Predictions of a model fitted to DFT for known or invented materials (not calculations):

Compound	Symmetry	Case	Theory	Remark	Result
BaGa<sub>4</sub>O<sub>7</sub>(110) surface	C2/c	from the bulk band edges	ML-HSE06	-	ionization energy 6.94 eV
NbSn<sub>2</sub> on a SiGe (100) substrate	-	-	ML-r²SCAN	-	interface energy 0.95 J/m²
PaOCl<sub>2</sub>	Pbam	-	ML-r²SCAN	-	mean electron mass 11.8 m_e
Pb(111) on B-ended ZrB2(0001) (aluminium diboride structure)	-	-	ML-r2SCAN+rVV10	this method failed a lab check	work of separation 2.22 J/m²
Li<sub>2</sub>Sr<sub>5</sub>Ca<sub>10</sub>Si<sub>4</sub>S<sub>18</sub>(0001) surface	R-3m	-	ML-r2SCAN+rVV10	-	ionization energy 3.88 eV
In0.6875Al0.3125As0.75P0.25/InAs on In0.8125Ga0.1875As(001)	-	-	ML-HSE06 + spin-orbit coupling	this method failed a lab check	hole barrier from the first layer into the second -0.22 eV
Pt (platinum)	-	Ru at infinite dilution	ML-r²SCAN	-	heat of solution from its element -0.08 eV
Pd3RhTe2	Ibam	-	ML-r²SCAN	-	plasma frequency 3.59 eV
BaDyO(BO<sub>3</sub>)	Ama2	-	ML-r²SCAN	-	energy of formation -3.32 eV/atom
La3InSb2Te9	P21/m	-	ML-r2SCAN+rVV10	-	bulk modulus 39.0 GPa
Fd-3m TiW(100) [bcc (100)] on P-6m2 WC(11-20)	-	-	ML-r2SCAN+rVV10	this method failed a lab check	work of separation 5.56 J/m²
Ta<sub>7</sub>Ni<sub>4</sub>SeB<sub>12</sub>	Pmmm	-	ML-r²SCAN	-	estimated band gap 0.00 eV
Si<sub>3</sub>N<sub>4</sub> (silicon nitride)	Fd-3m	substitutional As on the Si site, growth conditions giving the lowest defect formation energy	ML-r2SCAN with HSE06 band edges	further charges may be stable	formation energy with Fermi level in mid gap 3.19 eV
Mg2GaAsN4	Pmn21	-	ML-r²SCAN	-	mean electron mass 0.254 m_e
RbBa2SbO5	Immm	-	ML-r²SCAN	-	mean electron mass 0.49 m_e
YAu<sub>2</sub>Ge(201) surface	C2/m	-	ML-PBEsol	-	surface energy 1.04 J/m2
BaNb<sub>2</sub>O<sub>6</sub> (barium metaniobate)	C2/m	-	ML-r²SCAN	-	shear modulus 37.9 GPa
junction between potassium niobate and LaAl<sub>0.5</sub>Y<sub>0.5</sub>O<sub>3</sub>, coherently strained to (001)-oriented PbSnO<sub>3</sub>	-	-	an ML model of a dielectric-dependent hybrid + spin-orbit coupling	this method failed a lab check	hole barrier from the first layer into the second 0.37 eV
rhodium monoarsenide on a gallium nitride (10-10) substrate	-	-	ML-r2SCAN with HSE06 band edges	this method failed a lab check	electron barrier 1.19 eV
P<sub>25</sub>H<sub>31</sub>O<sub>2</sub>Sn	P1	-	ML-r2SCAN+rVV10	-	mean electron mass 3.2 m_e
iron (110) on top of calcium molybdate (112) (scheelite structure)	-	-	ML-r2SCAN+rVV10 with HSE06 band edges	-	electron barrier 0.64 eV
Y3ScSn2	Ibam	-	ML-r²SCAN	-	plasma frequency 2.04 eV
Al alloyed with Te (T = 550 K)	-	-	ML-r²SCAN	-	free energy of segregation to grain boundaries -1.09 eV
Na<sub>2</sub>MgGeTe<sub>4</sub>	I4<sub>1</sub>/amd	-	ML-r²SCAN	-	shear modulus 11.0 GPa